Machine-learning estimates, not calculations

crystal & space group & case & theory & binding energy (isolated defects minus complex) for Fermi level in the middle of the gap [eV] \\
\hline
alpha-quartz germanium(IV) oxide & P3$_1$21 & pair made of Cr at an interstitial site and substitutional S on the O site (Cr$_{\mathrm{i}}$–S$_{\mathrm{O}}$) & ML-estimated HSE & 0.27 \\